Estimates from a network trained on simulations for real and hypothetical materials:

MoNi3 on AlN(10-10)
functional: ML-r2SCAN with HSE06 band edges
remark: this method failed a lab check
Φ<sub>Bn</sub>: 2.9 eV

Mg2ZnSiTe4 in I-42m, Mg migration by the vacancy mechanism, charge: 1, path: the easiest
functional: ML-r2SCAN+rVV10 on a learned potential's paths
activation energy for migration: 0.8 eV

LaZr4In5 in P4/mmm
functional: ML-r²SCAN
unscreened plasma frequency: 4.0 eV

Al4Ga2BN7 in Pmm2
functional: ML-r²SCAN
high-frequency dielectric constant ε<sub>∞</sub> (r2SCAN): 4.6

BBaO<sub>3</sub> in Pnma
functional: ML-r2SCAN, quasi-harmonic to first order
r²SCAN orientation-averaged coefficient of linear thermal expansion at 300 K: 12 ppm/K

Co<sub>2</sub>Na<sub>5</sub>S<sub>5</sub> in I4mm
functional: ML-r²SCAN
remark: without LO-TO splitting
highest optical phonon frequency at Γ: 357 cm^-1

Ag<sub>2</sub>HgS<sub>4</sub>Sn in Pc, Cr incorporated on the Sn sublattice (Cr<sub>Sn</sub>), at the allowed chemical potentials that minimize its formation energy
functional: ML-r2SCAN+rVV10 with HSE06 band edges
remark: further charges may be stable
formation energy ΔE<sub>f</sub> with the Fermi level at the center of the bandgap: 1.2 eV

CO<sub>4</sub>TeTm<sub>2</sub> in Pbcm
functional: ML-r²SCAN
m<sub>e</sub>*: 1.3 m_e

nickel(II) sulfide in P4<sub>2</sub>/m, Ni<sub>i</sub> diffusion, ion charge: 2, path: the easiest
functional: ML-HSE06 on a learned potential's paths
activation energy for migration: 0.5 eV

BrCdO<sub>3</sub>V in Pnma
functional: ML-r²SCAN
isotopically pure average lattice thermal conductivity at 300 K (r2SCAN, BTE): 1.5 W m-1 K-1

amorphous Si69N31 at 2.448 g/cm³
functional: ML-r2SCAN+rVV10
remark: a learned potential made the glass
tensile modulus: 148 GPa

ZnCoGa4O8 in F-43m
functional: ML-r2SCAN+U and HSE06
ε(0): 10